ML-r2SCAN+rVV10 gives CuTe₂V (space group P2₁/c) a largest spin moment within a sphere of 1.91 μB.

ML-DFT (r2SCAN) gives Cu₅Fe₂Pd₅ (space group C2/m) a largest spin moment within a sphere of 3.34 μB.

ML-r2SCAN+U gives BiMnO₅Y (space group P1̄) a largest spin moment within a sphere of 2.60 μB.

ML-DFT (r2SCAN) gives Co₄Cu₄Ga₃SbSi₄ (space group F4̄3m) a largest spin moment within a sphere of 0.75 μB.

ML-DFT (r2SCAN) predicts that Mg2CoGe2IrRu2 (space group I-4) has a largest spin moment within a sphere of 1.26 μB.

ML-DFT (r2SCAN) predicts that LiCo14Cu2Si12B4 (space group P2/m) has a largest spin moment within a sphere of 0.54 μB.

ML-r2SCAN+U predicts that MnO₆SnW (space group P2₁) has a largest spin moment within a sphere of 4.21 μB.

ML-DFT (r2SCAN) predicts that Re₃Ta₅ (space group Im3̄m) has a largest spin moment within a sphere of 0.28 μB.

ML-DFT (r2SCAN) gives Ir₄PdV₅ (space group P4/mmm) a largest spin moment within a sphere of 0.75 μB.

ML-r2SCAN+U gives FeNiO₁₂P₄ (space group C2/c) a largest spin moment within a sphere of 3.40 μB.

ML-r2SCAN+U predicts that MgMnO2 (space group Fd-3m) has a largest spin moment within a sphere of 4.24 μB.

ML-DFT (r2SCAN) gives Mn4Al6FeGe3Rh4 (space group I-4m2) a largest spin moment within a sphere of 3.41 μB.

ML-DFT (r2SCAN) gives Al₄CoIr₂ (space group P4/mmm) a largest spin moment within a sphere of 0.85 μB.

ML-DFT (r2SCAN) predicts that AcFeGa₂In₂Te₉ (space group Cc) has a largest spin moment within a sphere of 3.49 μB.

ML-DFT (r2SCAN) gives Ga₄NiRu₂Sc (space group R3̄m) a largest spin moment within a sphere of 0.44 μB.

ML-DFT (r2SCAN) predicts that Ag₃AuC₉Fe₅₁Ru₄Y₈ (space group P4/nmm) has a largest spin moment within a sphere of 2.85 μB.

ML-DFT (r2SCAN) gives Y2CoPdIn4 (space group P6/mmm) a largest spin moment within a sphere of 1.32 μB.

ML-DFT (r2SCAN) gives CrGeIr₂ (space group I4/mmm) a largest spin moment within a sphere of 2.65 μB.

ML-DFT (r2SCAN) gives Co₅Mn₃Sr (space group Cmcm) a largest spin moment within a sphere of 3.51 μB.

ML-DFT (r2SCAN) predicts that MgMn3Pd12 (space group P4/mmm) has a largest spin moment within a sphere of 4.16 μB.

ML-DFT (r2SCAN) predicts that Ba₂Eu₂O₁₃Si₄ (space group C2/c) has a largest spin moment within a sphere of 5.90 μB.

ML-DFT (r2SCAN) gives Mn9Si2SnSb3 (space group P-3m1) a largest spin moment within a sphere of 3.61 μB.

ML-r2SCAN+U gives Zn2Cu3O5 (space group Immm) a largest spin moment within a sphere of 0.66 μB.

ML-DFT (r2SCAN) predicts that Ag₁₀Cr₄Mn₂Pt₅Zn₆ (space group C2/m) has a largest spin moment within a sphere of 4.01 μB.